Surrogate-model predictions

## P43212 Cu2S(100) on R-3m NaInSe2(01-12)
ML-predicted r2SCAN+rVV10 results
ideal work of separation (W_sep): 0.5 J/m2

## I4/mmm PbF4(001) on Pmn21 AgCd2GaS4(100)
ML-predicted r2SCAN+rVV10 results
ideal work of separation (W_sep): 0.6 J/m2

## bcc Ta (100)/monoclinic Ni₃Sn₄ (20-1)
ML-predicted r2SCAN+rVV10 results
ideal work of separation (W_sep): 3.6 J/m2

## tetragonal Nb₅Se₄ (110)/B20 PdGa (100)
ML-predicted r2SCAN+rVV10 results
ideal work of separation (W_sep): 1.3 J/m2

## cubic Sc₃InN (100)/rhombohedral CsGeI₃ (11-20)
ML-predicted r2SCAN+rVV10 results
remark: this method failed a lab check: work of separation
ideal work of separation (W_sep): 1.6 J/m2

## cubic Mo₃Si (100)/tetragonal TaP (001)
ML-predicted r2SCAN+rVV10 results
ideal work of separation (W_sep): 5.6 J/m2

## Pm-3n Nb3Te(110) on I4/m Hf5Te4(100)
ML-predicted r2SCAN+rVV10 results
ideal work of separation (W_sep): 2.6 J/m2

## anti-ThCr2Si2-type La₂BiO₂ (103)/hexagonal Ti₂AlC (0001)
ML-predicted r2SCAN+rVV10 results
ideal work of separation (W_sep): 2.6 J/m2

## orthorhombic PdGe (101)/orthorhombic Y₄C₅ (010)
ML-predicted r2SCAN+rVV10 results
ideal work of separation (W_sep): 2.4 J/m2

## fcc Ag (110)/orthorhombic YCuS₂ (101)
ML-predicted r2SCAN+rVV10 results
remark: this method failed a lab check: work of separation
ideal work of separation (W_sep): 1 J/m2

## cubic Pd₃Sn (100)/fcc Co (100)
ML-predicted r2SCAN+rVV10 results
ideal work of separation (W_sep): 3.6 J/m2

## perovskite YScO₃ (100)/cubic AgCl (110)
ML-predicted r2SCAN+rVV10 results
ideal work of separation (W_sep): 1.2 J/m2

## orthorhombic Ta₅B₆ (010)/orthorhombic Nb₅B₆ (010)
ML-predicted r2SCAN+rVV10 results
ideal work of separation (W_sep): 6.4 J/m2

## fluorite-type PrH₂ (111)/monoclinic YTaO₄ (010)
ML-predicted r2SCAN+rVV10 results
remark: this method failed a lab check: work of separation
ideal work of separation (W_sep): 1.1 J/m2

## cubic LuPd (110)/bcc Li (110)
ML-predicted r2SCAN+rVV10 results
ideal work of separation (W_sep): 1.6 J/m2

## trigonal SiTe₂ (01-11)/hexagonal CuS (0001)
ML-predicted r2SCAN+rVV10 results
ideal work of separation (W_sep): 0.9 J/m2

## cubic RbCl (100)/trigonal Er₂O₂Se (0001)
ML-predicted r2SCAN+rVV10 results
ideal work of separation (W_sep): 0.3 J/m2

## hexagonal ScB₂ (10-11)/fcc Al (111)
ML-predicted r2SCAN+rVV10 results
ideal work of separation (W_sep): 2.5 J/m2

## cubic RhSi (110)/cubic Sc₃InN (110)
ML-predicted r2SCAN+rVV10 results
ideal work of separation (W_sep): 3.1 J/m2

## I41/amd YSi2(101) on P-62m CaP(10-10)
ML-predicted r2SCAN+rVV10 results
remark: this method failed a lab check: work of separation
ideal work of separation (W_sep): 1.8 J/m2

## trigonal Ge₂As₂Te₅ (0001)/cubic GeTe (100)
ML-predicted r2SCAN+rVV10 results
ideal work of separation (W_sep): 0.3 J/m2

## tetragonal TiAl (001)/C49 ZrSi₂ (010)
ML-predicted r2SCAN+rVV10 results
ideal work of separation (W_sep): 5.1 J/m2

## orthorhombic BaH₂ (100)/cubic KZnF₃ (100)
ML-predicted r2SCAN+rVV10 results
ideal work of separation (W_sep): 1.6 J/m2

## I222 Ag2BaSnSe4(010) on Pnma BaBr2(001)
ML-predicted r2SCAN+rVV10 results
ideal work of separation (W_sep): 0.4 J/m2

## hexagonal WS₂ (0001)/CaFe2O4-type SrIn₂O₄ (001)
ML-predicted r2SCAN+rVV10 results
ideal work of separation (W_sep): 0.5 J/m2

## tetragonal FePt (100)/hexagonal Zr₅Al₃C (10-10)
ML-predicted r2SCAN+rVV10 results
ideal work of separation (W_sep): 4.2 J/m2

## fcc Pb (110)/hexagonal NbN (10-12)
ML-predicted r2SCAN+rVV10 results
ideal work of separation (W_sep): 2.4 J/m2

## Cu₃Au (111)/rutile-type MgF₂ (110)
ML-predicted r2SCAN+rVV10 results
remark: this method failed a lab check: a work of adhesion's change between two substrates
separation work: 0.5 J/m2

## Cd (0001)/C (110) (diamond type)
ML-predicted r2SCAN+rVV10 results
remark: this method failed its lab check
separation work: 1.6 J/m2

## P-3m1 Co2AlSi2(01-11) on P21/c MoO2(010)
ML-predicted r2SCAN+rVV10 results
ideal work of separation (W_sep): 1.7 J/m2

## tetragonal Ni₃P (110)/tetragonal Y₂BiO₂ (101)
ML-predicted r2SCAN+rVV10 results
ideal work of separation (W_sep): 1.4 J/m2

## rhombohedral CaSnF₆ (11-20)/trigonal Tm₂O₂S (01-11)
ML-predicted r2SCAN+rVV10 results
ideal work of separation (W_sep): 0.7 J/m2